According to ML-r²SCAN+rVV10, tetragonal SnO2(100) on cubic CdO(100) (remark: this method failed a lab check) has an ideal work of separation (W_sep) of 0.90 J m-2.
According to ML-r²SCAN+rVV10, rhombohedral MgPSe3(0001) on cubic AlSb(100) (remark: this method failed a lab check) has an ideal work of separation (W_sep) of 0.25 J m-2.
According to ML-r²SCAN+rVV10, monoclinic TaSb2(10-1) on orthorhombic ScAlO3(110) (remark: this method failed a lab check) has an ideal work of separation (W_sep) of 0.61 J m-2.
At the ML-r²SCAN+rVV10 level, tetragonal ZnGeAs2(110) on orthorhombic Al2TiO5(010) (remark: this method failed a lab check) shows an ideal work of separation (W_sep) of 0.49 J m-2.
At the ML-r²SCAN+rVV10 level, cubic NiSi2(111) on cubic LiF(100) (remark: this method failed a lab check) shows an ideal work of separation (W_sep) of 0.25 J m-2.
According to ML-r²SCAN+rVV10, C2/m BiS2(10-1) on P63/mmc MoTe2(0001), fit 2 (remark: this method failed a lab check) has an ideal work of separation (W_sep) of 0.36 J m-2.
According to ML-r²SCAN+rVV10, Pnma PtSi(011) on Pnma MoO3(100) (remark: this method failed a lab check) has an ideal work of separation (W_sep) of 1.25 J m-2.
According to ML-r²SCAN+rVV10, tetragonal BaSe3(001) on rhombohedral NaHF2(01-12) (remark: this method failed a lab check) has an ideal work of separation (W_sep) of 0.17 J m-2.
At the ML-r²SCAN+rVV10 level, Im-3m Fe(110) on I-42d AgInS2(110) (remark: this method failed a lab check) shows an ideal work of separation (W_sep) of 2.20 J m-2.
According to ML-r²SCAN+rVV10, cubic Xe(100) on cubic CaS(100) (remark: this method failed a lab check) has an ideal work of separation (W_sep) of 0.16 J m-2.
At the ML-r²SCAN+rVV10 level, tetragonal CdZnTe2(100) [zincblende (110)] on hexagonal CaIn2P2(0001) (remark: this method failed a lab check) shows an ideal work of separation (W_sep) of 1.09 J m-2.
According to ML-r²SCAN+rVV10, cubic FeNi3(111) on tetragonal FeSn2(110) (remark: this method failed a lab check) has an ideal work of separation (W_sep) of 2.97 J m-2.
At the ML-r²SCAN+rVV10 level, cubic LaRu2(110) on cubic PbSe(100) (remark: this method failed a lab check) shows an ideal work of separation (W_sep) of 1.98 J m-2.
According to ML-r²SCAN+rVV10, hexagonal PbI2(0001) [4H polytype] on cubic BeTe(100) (remark: this method failed a lab check) has an ideal work of separation (W_sep) of 0.19 J m-2.
At the ML-r²SCAN+rVV10 level, R-3c InF3(10-11) on I-42m NiSi3P4(100), fit 2 (remark: this method failed a lab check) shows an ideal work of separation (W_sep) of 1.12 J m-2.
At the ML-r²SCAN+rVV10 level, cubic LuRh2(110) on tetragonal AlInP2(100) [zincblende (110)] (remark: this method failed a lab check) shows an ideal work of separation (W_sep) of 2.84 J m-2.